Surrogate-model predictions

We ran estimated r2SCAN+rVV10 on hexagonal Be(0001) grown on tetragonal Mo5Ge3(110) and found that its ideal work of separation is 3.8 J/m^2.

When Pnma Ir3Si4(100) on Fm-3m VH2(111) is calculated with estimated r2SCAN+rVV10, the ideal work of separation is 2.16 J/m^2.

We ran estimated r2SCAN+rVV10 on hexagonal AuSn(10-11) grown on cubic ZnS(110) (remark: this method failed a lab check: work of separation) and found that its ideal work of separation is 0.64 J/m^2.

When Imma Ca3GeO(110) on P63/mmc InGaO3(0001) is calculated with estimated r2SCAN+rVV10, the ideal work of separation is 2.08 J/m^2.

We ran estimated r2SCAN+rVV10 on Na(110) on ZnGa2O4(001) (spinel structure) (remark: this method failed a lab check: a work of adhesion's change between two substrates) and found that its ideal work of separation is 1.26 J/m^2.

We ran estimated r2SCAN+rVV10 on cubic TbHg(110) grown on tetragonal AgGaS2(101) (remark: this method failed a lab check: work of separation) and found that its ideal work of separation is 1.85 J/m^2.

We ran estimated r2SCAN+rVV10 on hexagonal La(0001) grown on orthorhombic Ni3B(001) and found that its ideal work of separation is 3.59 J/m^2.

When orthorhombic ZrPtGe(100) grown on tetragonal ZnGeAs2(100) is calculated with estimated r2SCAN+rVV10 (remark: this method failed a lab check: work of separation), the ideal work of separation is 2.86 J/m^2.

When cubic Pt(111) grown on cubic Cs2GeF6(111) is calculated with estimated r2SCAN+rVV10 (remark: this method failed a lab check: work of separation), the ideal work of separation is 0.33 J/m^2.

When tetragonal YSi2(001) grown on rhombohedral RbHoSe2(11-20) is calculated with estimated r2SCAN+rVV10 (remark: this method failed a lab check: work of separation), the ideal work of separation is 0.73 J/m^2.

We ran estimated r2SCAN+rVV10 on cubic CuAu3(100) grown on monoclinic ZnAs2(100) (remark: this method failed a lab check: work of separation) and found that its ideal work of separation is 1.57 J/m^2.

When cubic Co(100) grown on tetragonal MnF2(101) is calculated with estimated r2SCAN+rVV10 (remark: this method failed a lab check: work of separation), the ideal work of separation is 0.94 J/m^2.

When Pn-3m Cu2O(111) on Pmc21 AlGaN2(010) [wurtzite (10-10)] is calculated with estimated r2SCAN+rVV10, the ideal work of separation is 2.29 J/m^2.

When orthorhombic ScGe(001) grown on monoclinic CuAl(10-1) is calculated with estimated r2SCAN+rVV10, the ideal work of separation is 2.36 J/m^2.

When tetragonal TiSb2(110) grown on monoclinic TaTe2(20-1) is calculated with estimated r2SCAN+rVV10, the ideal work of separation is 0.68 J/m^2.

When cubic ZnGa2O4(100) grown on orthorhombic CaCl2(010) is calculated with estimated r2SCAN+rVV10, the ideal work of separation is 1.26 J/m^2.

We ran estimated r2SCAN+rVV10 on P4/nmm InBi(001) on Pm-3m YbIn(110) and found that its ideal work of separation is 1.04 J/m^2.

We ran estimated r2SCAN+rVV10 on hexagonal Nd(0001) grown on rhombohedral Ca2Pt3O8(0001) (remark: this method failed a lab check: work of separation) and found that its ideal work of separation is 4.03 J/m^2.

We ran estimated r2SCAN+rVV10 on orthorhombic ZrGe2(010) grown on cubic Ag(100) and found that its ideal work of separation is 2.25 J/m^2.

We ran estimated r2SCAN+rVV10 on cubic Au(100) grown on cubic RbBr(110) (remark: this method failed a lab check: work of separation) and found that its ideal work of separation is 0.45 J/m^2.

We ran estimated r2SCAN+rVV10 on cubic YPd3(111) grown on monoclinic CuAl(001) and found that its ideal work of separation is 3.08 J/m^2.

We ran estimated r2SCAN+rVV10 on Pm-3m TmAu(100) on Fm-3m MgS(100) (remark: this method failed a lab check: work of separation) and found that its ideal work of separation is 1.47 J/m^2.

When cubic Fe3Al(110) grown on rhombohedral Sr2NBr(10-14) is calculated with estimated r2SCAN+rVV10 (remark: this method failed a lab check: work of separation), the ideal work of separation is 1.57 J/m^2.

We ran estimated r2SCAN+rVV10 on hexagonal Ti2AlC(0001) grown on rhombohedral B13C2(01-15) and found that its ideal work of separation is 4.89 J/m^2.

When P6/mmm ZrB2(11-20) on P-6m2 NbN(10-10) is calculated with estimated r2SCAN+rVV10, the ideal work of separation is 2.95 J/m^2.

We ran estimated r2SCAN+rVV10 on cubic Ag(110) grown on cubic Fe(100) and found that its ideal work of separation is 2.52 J/m^2.

When TiSi2(021) (Cmcm) grown on orthorhombic HfSi(001) is calculated with estimated r2SCAN+rVV10, the ideal work of separation is 2.53 J/m^2.

When Fm-3m Rh(100) on Fd-3m Si(100) is calculated with estimated r2SCAN+rVV10 (remark: this method failed a lab check: work of separation), the ideal work of separation is 5.72 J/m^2.

We ran estimated r2SCAN+rVV10 on Nb(110)/rhombohedral MoB2-type MoB2(01−12) (remark: this method has passed no lab check, and failed one on pairs that react) and found that its ideal work of separation is 5.04 J/m^2.

We ran estimated r2SCAN+rVV10 on I4/m Zr5Te4(110) on Pnma GdGaO3(001) (remark: this method failed a lab check: work of separation) and found that its ideal work of separation is 1.24 J/m^2.

We ran estimated r2SCAN+rVV10 on orthorhombic Sr3SiO(100) grown on orthorhombic Y3TaO7(100) and found that its ideal work of separation is 2.04 J/m^2.

We ran estimated r2SCAN+rVV10 on cubic Li(100) grown on cubic Co2MnAl(100) and found that its ideal work of separation is 2.36 J/m^2.